Estimates, from a fitted model

Columns: ML-estimated energy gap [electron volts]; ML-estimated modulus of compression [GPa]; ML-estimated rigidity [GPa]; ML-estimated volume per atom V₀ [Å³/atom]
EuAg2GeSe4, 1.76 40.2 15 25
Zn2Sb2Se5, 1.40 30.9 16 26
ZrO0.1S1.9, 1.84 37.8 26 22
Sc2TeO5, 4.21 99 48 13.5
TiNF, 2.06 129 76 11.1
NaAl3As2S10, 2.65 22.4 13 23
Cs3Cd2F7, 6.36 43.2 19 19.5
Cs3Au0.5Fe1.5Br11, 1.27 12.3 5.8 34
Zn0.99Sn0.01S, 3.62 76 32 19.9
Cu0.5Cd1.5O, 1.09 89 27 15.9
Bi9HfRb3Se17, 0.61 29.4 16 30
TlReWS7, 1.25 25.2 15 23
Lu3Ba4S8Cl, 3.03 54 29 27
MgGaHoSe4, 2.26 54 23 25
Li6PIO5 [F-43m], 6.43 58 33 12.0
RhKO2, 1.85 127 63 12.8
Zn0.98Be0.02O, 3.32 142 46 11.9
Cu2ZnSn0.2Ge0.8S4, 1.98 81 33 19.0
Cu2.05Mn0.98Sn0.9504Ge0.0396Se4, 1.24 58 20 24
SrTe0.02Se0.98, 3.90 46.7 29 30
Ag2Nd2Ru3S10, 0.84 91 39 18.8
Pb0.396Hg0.004Ca0.3Ba0.3MoO4, 3.47 68 29 14.8
Li2Cd3Te4O12, 4.01 41.7 20 15.1
In2BN3O12, 4.29 27.9 13 13.1